Estimates for ideal, clean interfaces

compound & theory & remark & interfacial work of separation [J/m^2] \\
\hline
I4/mmm ZrH2(101) on P4mm BaTiO3(110) & ML-r²SCAN+rVV10 & this method failed a lab check: work of separation & 1.5 \\
B2 PrCd (100)/hexagonal Hf (0001) & ML-r²SCAN+rVV10 & - & 2.5 \\
Pm-3m NbIr3(100) on Pm-3m FeCo(110) & ML-r²SCAN+rVV10 & - & 5.1 \\
P63/mmc Er(10-10) on Pnma IrSi(011) & ML-r²SCAN+rVV10 & - & 4.3 \\
CsCl-type ErMg (110)/anosovite-type Ta$_3$N$_5$ (001) & ML-r²SCAN+rVV10 & this method failed a lab check: work of separation & 3.3 \\
cubic LaRu$_2$ (111)/cubic SiC$_2$N$_4$ (111) & ML-r²SCAN+rVV10 & this method failed a lab check: work of separation & 1.8 \\
hexagonal TaB$_2$ (10$\bar{1}$2)/tetragonal HgCdTe$_2$ (112) [zincblende (110)] & ML-r²SCAN+rVV10 & this method failed a lab check: work of separation & 2 \\
tetragonal NbAs (101)/monoclinic TiO (201) & ML-r²SCAN+rVV10 & - & 2.4 \\
Pm-3n Mo3Si(110) on P3221 SiO2(01-11) & ML-r²SCAN+rVV10 & this method failed a lab check: work of separation & 2.6 \\
β-Co (110)/B2 PrCd (111) & ML-r²SCAN+rVV10 & - & 3.3 \\
Re (0001) coating on Li-terminated LiAlO$_2$ (101) & ML-r²SCAN+rVV10 & this method failed a lab check: a work of adhesion's change between two substrates & 0.7 \\
P4/nmm PrOI(001) on P4/mmm Ca3BN3(110) & ML-r²SCAN+rVV10 & - & 0.3 \\
tetragonal MnGa (001)/tetragonal WSi$_2$ (110) & ML-r²SCAN+rVV10 & - & 4 \\
RuAl (110) coating on TaSi$_2$ (11$\bar{2}$1) & ML-r²SCAN+rVV10 & this method has passed no lab check, and failed one on pairs that react & 4 \\
Pm-3m YbIn(111) on Fm-3m K2O(110) & ML-r²SCAN+rVV10 & this method failed a lab check: work of separation & 1.3 \\
GdFeO3-type SrRuO$_3$ (010)/cubic Cu$_3$TaSe$_4$ (110) & ML-r²SCAN+rVV10 & this method failed a lab check: work of separation & 0.9 \\
monoclinic Ga$_4$GeO$_8$ (001)/orthorhombic Ca$_2$Ge (001) & ML-r²SCAN+rVV10 & - & 1.8 \\
tetragonal HfH$_2$ (112)/hexagonal HfB$_2$ (10$\bar{1}$1) & ML-r²SCAN+rVV10 & - & 2.6 \\
Ca (001) coating on Zr-terminated ZrB$_2$ (0001) & ML-r²SCAN+rVV10 & this method has passed no lab check, and failed one on pairs that react & 2 \\
face-centered cubic Au (111)/CuAu-type NbIr (110) & ML-r²SCAN+rVV10 & - & 3.5 \\
NaCl-type InTe (110)/cubic ScNiSb (110) & ML-r²SCAN+rVV10 & this method failed a lab check: work of separation & 1.9 \\
tetragonal Zr$_2$Si (211)/face-centered cubic Au (110) & ML-r²SCAN+rVV10 & - & 3.3 \\
tetragonal TiGa$_3$ (001)/cubic SrTiO$_3$ (110) & ML-r²SCAN+rVV10 & this method failed a lab check: work of separation & 1.6 \\
Cmcm Y3Ge4(001) on R-3m TlBiTe2(0001) & ML-r²SCAN+rVV10 & this method failed a lab check: work of separation & 0.8 \\